Surrogate-model predictions for possibly hypothetical materials.

a PdCoO2(01-12)/TiS2(0001) stack was studied in ML-r²SCAN+rVV10 with HSE06 band edges (remark: this method failed a lab check), where its electron barrier equals 0.23 eV.
Nb3Mg on top of a-Al2O3 was studied in ML-DFT (r2SCAN) (remark: a learned potential made the glass), where its unrelaxed work of separation equals 1.95 J/m².
Be vacancy hopping in K4Be4H28Os3Ru in #143 (path: the easiest) was studied in ML-r²SCAN on a learned potential's paths, where its migration barrier equals 1.51 eV.
Within ML-r²SCAN+rVV10, ScSbSe3 in #8 is found to have a static dielectric constant of 30.7.